Estimated by a model fitted to DFT

- InP, 0 state of P-site Te with an adjacent P vacancy, zinc-blende: ML-r2SCAN long-range migration barrier 2.44 eV